Properties predicted by machine learning for known or invented materials:

ML-r2SCAN with HSE06 band edges run on Cd2SnS4 [Pnma], Sn_{Cd}, in the growth that favours it most (remark: further charges may be stable) finished: formation energy with Fermi level in mid gap = 0.2 eV
an ML model of the study of a defect (r2SCAN, against HSE06's band edges) run on BaEr2O4 [Pnn2], H_{i} (remark: further charges may be stable) finished: defect's formation energy in mid-gap, under the growth that favours it = 0.6 eV
ML-r2SCAN+rVV10 with HSE06 band edges run on AgHg2AlTe4 [I-42m], Ni on Al's site, in the growth that favours it most (remark: further charges may be stable) finished: formation energy with Fermi level in mid gap = 0.9 eV
ML-r2SCAN+rVV10 with HSE06 band edges run on Bi2O2(RuO3) [Aem2], Bi_{i}, in the growth that favours it most (remark: further charges may be stable) finished: formation energy with Fermi level in mid gap = 3.3 eV
ML-r2SCAN+rVV10 with HSE06 band edges run on Cd2ZnTe3 [Cc], Li_{Zn}, in the growth that favours it most (remark: further charges may be stable) finished: formation energy with Fermi level in mid gap = 0.1 eV
an ML model of the study of a defect (r2SCAN, against HSE06's band edges) run on YBiO3 [R3c], H_{i} (remark: further charges may be stable) finished: defect's formation energy in mid-gap, under the growth that favours it = 0.7 eV
ML-r2SCAN+rVV10 with HSE06 band edges run on Ag4P2S7 [C2/c], Bi_{S}, in the growth that favours it most (remark: further charges may be stable) finished: formation energy with Fermi level in mid gap = 2.0 eV
ML-r2SCAN+rVV10 with HSE06 band edges run on Cd1 Cu2 Si1 Te4 [No. 121], Cu-site Dy, in the growth limit that most favours this defect (remark: further charges may be stable) finished: formation energy with Fermi level in mid gap = 3.0 eV
an ML model of the study of a defect (r2SCAN+rVV10, against HSE06's band edges) run on molybdenum diselenide (MoSe2) [R3m], Cs_{i} (remark: further charges may be stable) finished: defect's formation energy in mid-gap, under the growth that favours it = 5.3 eV
an ML model of the study of a defect (r2SCAN, against HSE06's band edges) run on Ca2Zn2As2Te [R-3m], H_{i} (remark: further charges may be stable) finished: defect's formation energy in mid-gap, under the growth that favours it = 1.6 eV
an ML model of the study of a defect (r2SCAN+rVV10, against HSE06's band edges, with one trapped carrier's self-interaction removed) run on Zn3As2Se6 [I-43m], Cu_{Zn} (remark: further charges may be stable) finished: defect's formation energy in mid-gap, under the growth that favours it = 0.1 eV
ML-r2SCAN+rVV10 with HSE06 band edges run on CuIn3P2Te2 [P-4m2], C_{P}, in the growth that favours it most (remark: further charges may be stable) finished: formation energy with Fermi level in mid gap = 2.5 eV
an ML model of the study of a defect (r2SCAN+rVV10, against HSE06's band edges) run on SiSeS [P2_1/c], In_{Si} (remark: further charges may be stable) finished: defect's formation energy in mid-gap, under the growth that favours it = 0.8 eV
an ML model of the study of a defect (r2SCAN, against HSE06's band edges, with one trapped carrier's self-interaction removed) run on rankinite (tricalcium disilicate), N_{Si} (remark: further charges may be stable) finished: defect's formation energy in mid-gap, under the growth that favours it = 5.0 eV
ML-r2SCAN with HSE06 band edges run on Cu4Nb2TeO12 [R3m], Nb vacancy, in the growth that favours it most (remark: further charges may be stable) finished: formation energy with Fermi level in mid gap = 4.1 eV
ML-r2SCAN with HSE06 band edges run on BaLa2In2O7 [P4_2/mnm], H_{i}, in the growth that favours it most (remark: further charges may be stable) finished: formation energy with Fermi level in mid gap = 0.6 eV